Q: What does ML-r²SCAN+rVV10 give for the interface between Os(0001) and SiO2(100) (rutile type) (remark: this method failed a lab check)?
A: The W_sep is 0.45 J m-2.

Q: What does ML-r²SCAN+U give for ZnNiTe3O8 (C2, monoclinic)?
A: The me* is 3.0 mₑ.

Task: estimate the ML-r²SCAN+rVV10 result for a-Ge33Te30Se37 (remark: a learned potential made the glass).
Answer: per-atom formation energy -0.07 eV per atom

Q: What does ML-r2SCAN meta-GGA give for a neutral Co vacancy (V_Co) in L21 Co2TaAl (Co-rich)?
A: The ΔEf is 1.89 eV.